{"formula": "junction between GaP0.4375As0.5625 and Mg0.1875Zn0.8125Se, strained to InP (001)", "xc": "ML-HSE06 + SOC", "remark": "this method failed a lab check", "band offset CBM(second layer) − CBM(first layer) [eV]": 0.16}
{"formula": "amorphous Ge37Si13Se33Te17", "xc": "ML-HSE06", "remark": "a learned potential made the glass", "estimated bandgap without tail states [eV]": 1.69}
{"formula": "monoclinic Sn14Fe2Ti7MgNa7O46", "sg": "C2/c", "xc": "ML-r2SCAN+U and HSE06", "electronic contribution to the dielectric constant": 3.93}
{"formula": "Mg2Ga2O3", "sg": "P63/mmc", "xc": "ML-r2SCAN", "shear modulus μ [GPa]": 69}
{"formula": "Fm-3m Xe(111) on R-3m Ba3P2O8(0001)", "xc": "ML-r2SCAN+rVV10", "remark": "this method failed a lab check", "work of separation per unit area [J m-2]": 0.16}
{"formula": "monoclinic WAg2Po4O12", "sg": "C2/c", "xc": "ML-r2SCAN", "m_e* [mₑ]": 1.55}
{"formula": "inverse spinel magnesium ferrite", "sg": "P4122", "case": "Fe vacancy hopping, ion charge: 1, path: the easiest", "xc": "ML-r2SCAN on a learned potential's paths", "E_m [eV]": 1.09}
{"formula": "Li5MgMnN4", "sg": "Pmmn", "case": "Ni on Li's site", "xc": "ML-HSE06", "remark": "further charges may be stable", "(1−/0) acceptor level above the valence band [eV]": 2.19}
{"formula": "Ga (010) coating on TaN-ended Ta2N (10−11) (ε-Fe2N structure)", "xc": "ML-r2SCAN+rVV10", "remark": "this method failed a lab check", "interface separation energy [J m-2]": 2.18}
{"formula": "orthorhombic Si2CN4", "sg": "Aea2", "case": "P on the Si site", "xc": "ML-HSE06", "remark": "further charges may be stable", "(0/1+) donor level above the valence band [eV]": 3.63}
{"formula": "P63/mmc Ti3Al(0001) on Pnma BaCO3(101)", "xc": "ML-r2SCAN+rVV10 with HSE06 band edges", "remark": "this method failed a lab check", "n-type barrier height [eV]": 1.41}
{"formula": "rhombohedral CuMnTa2Zr4Hf", "sg": "R3", "xc": "ML-r2SCAN", "ħω_p [eV]": 2.62}
{"formula": "Ta2O5-GeO2-TiO2 glass (molar ratio 77:17.7:5.3)", "xc": "ML-r2SCAN with HSE06's shift", "remark": "a learned potential made the glass; this method failed a lab check", "estimated optical band gap E_g from the Tauc plot [eV]": 4.67}
{"formula": "YGe (010)/ZrS2 (0001)", "xc": "ML-r2SCAN+rVV10 with HSE06 band edges", "remark": "this method failed a lab check", "n-type barrier height [eV]": 0.26}
{"formula": "rhombohedral WTiBa3O8", "sg": "R3m", "xc": "ML-r2SCAN", "m_e* [mₑ]": 3.9}
{"formula": "HfMn3Al3V2", "sg": "I4mm", "xc": "ML-r2SCAN", "r2SCAN plasma frequency [eV]": 2.56}